LaGaO3/BiAl0.5Sc0.5O3 on SrTiO3(001) / an ML model of a dielectric-dependent hybrid + SOC (remark: this method failed a lab check) / CBO (BiAl₀.₅Sc₀.₅O₃ − LaGaO₃): -1.50 eV
tetragonal Pt₃Ti₃ScHf₂ (I4mm, #107) / ML-r2SCAN / bare plasma frequency ω_pl: 3.35 eV
cubic CrLa₃₁ (100) surface (Pm3̄m, #221) / ML-r2SCAN / specific surface energy: 0.71 J m-2
rhombohedral Pt₅Ru₆Ni₄Co₆In₃Zr₁₂ (R3̄m, #166) / ML-r2SCAN / enthalpy of formation: -0.59 eV per atom
tetragonal ZnPdNi₈ (P4/m, #83), neutral Zn vacancy (VZn), zinc-rich environment / ML-r²SCAN+rVV10 / formation energy E_f: 2.22 eV
orthorhombic rubidium trisulfide (010) on top of cubic cadmium sulfide (110) / ML-r²SCAN+rVV10 with HSE06 band edges / VBO (Rb₂S₃ − CdS): 0.74 eV
6H-SiC(0001̄)/HfNi₂Ga interface / ML-r2SCAN / interface energy per unit area: 1.41 J m-2
tetragonal Pd₁₂Mn₃Sb (P4/mmm, #123) / ML-r2SCAN / bare plasma frequency ω_pl: 3.71 eV
Au3Cu on β-Ga2O3(100) / ML-r²SCAN with HSE06 band edges (remark: this method failed a lab check) / n-type Schottky barrier height: 0.82 eV
rhombohedral TiNiLa₂O₆ (R3, #146) / ML-r²SCAN+U / predicted bandgap: 3.45 eV
rhombohedral Al₄HfC₄ (R3m, #160), C_Al + Al_C antisite pair, charge: 0 / ML-r2SCAN / formation energy of a pair of neighbouring anti-site defects: 4.64 eV
SnTeSe2 (P21/c) / ML-r2SCAN / modulus of elasticity in shear: 7.9 GPa
Sn3SiTe4 (Pmn21), (210) surface / ML-r2SCAN / H adsorption energy (r2SCAN): 0.17 eV
cubic Y₅GePt₄ (310) surface (Pm3̄m, #221) / ML-PBEsol / vacuum work function: 3.29 eV
B1 magnesium oxide (100) on top of Ca₂TiGe₂O₈(100) (P4bm) / ML-r²SCAN+rVV10 with HSE06 band edges / VBO (MgO − Ca₂TiGe₂O₈): 1.27 eV
zinc fluoride (110) (rutile type) with a nickel(001) overlayer / ML-r²SCAN+rVV10 with HSE06 band edges / n-type Schottky barrier height: 1.71 eV
hexagonal MoCrLa₃O₆S₃ (P6₃/m, #176) / ML-HSE06 / optical permittivity ε_opt: 6.03
Sn(100) on TaN-ended Ta2N(11−21) (ε-Fe2N structure) / ML-r²SCAN+rVV10 (remark: this method failed a lab check) / reversible work per unit area to separate the interface into two free surfaces: 2.37 J m-2
cubic ZnNa₆Cl₈ (331) surface (Fm3̄m, #225) / ML-r2SCAN / ionisation energy: 6.65 eV
amorphous Y0.8Zn0.2O1.4 on GaAs / ML-r²SCAN with hybrid band edges (remark: a learned potential made the glass; this method failed a lab check) / CBO (Y₀.₈Zn₀.₂O₁.₄ minus GaAs): 1.41 eV
Pnma LaInO3(001) on I4/mmm Ba2ZrO4(110) / ML-r²SCAN+rVV10 with HSE06 band edges / VBO (LaInO₃ − Ba₂ZrO₄): 0.06 eV
hexagonal Li₃P (P6₃/mmc, #194) / ML-r²SCAN+rVV10 / r2SCAN-BTE orientationally averaged lattice thermal conductivity at 300 K in the isotopically pure limit: 3.9 W m⁻¹ K⁻¹
rhombohedral Al₄RaBaSe₈ (011̄8) surface (R3̄m, #166) / ML-r²SCAN+rVV10 / ionisation energy: 5.63 eV
niobium nitride (110) (rock salt type) with a magnesium(0001) overlayer / ML-r²SCAN+rVV10 (remark: this method failed a lab check) / reversible work per unit area to separate the interface into two free surfaces: 2.37 J m-2
monoclinic BiSb₆AsSe₆S₆ (C2/m, #12), H interstitial (Hᵢ) / an ML model of the study of a defect (r²SCAN+rVV10, against HSE06's band edges) (remark: further charges may be stable) / mid-gap defect formation energy in the most favourable chemical-potential limit: 0.81 eV
cubic PtYSb (F4̄3m, #216), P substitutional on Sb (PSb) / ML-HSE06 (remark: further charges may be stable) / (0/+) charge transition level above the VBM: 0.01 eV
a-Hf₁₄.₂Si₁₂Nb₆.₁O₆₇.₇ / ML-r²SCAN+rVV10 (remark: a learned potential made the glass) / tensile modulus: 90 GPa
K2LiInP2 (Ibam) / ML-r²SCAN+rVV10 / m_h: 1.00 m₀
orthorhombic SnFe₂ZnBa (Imm2, #44) / ML-r2SCAN / bare plasma frequency ω_pl: 2.22 eV
amorphous Hf0.5Nb0.5O1.37N0.59 on 4H-SiC / ML-r²SCAN with hybrid band edges (remark: a learned potential made the glass; this method failed a lab check) / CBO (Hf₀.₅Nb₀.₅O₁.₃₇N₀.₅₉ minus 4H-SiC): -0.66 eV
LaRuAsN (P4/nmm), (001) surface / ML-PBEsol / specific surface energy: 1.05 J m-2
orthorhombic InZn₅Ba₂ (Cmcm, #63) / ML-r2SCAN / predicted bandgap: 0.00 eV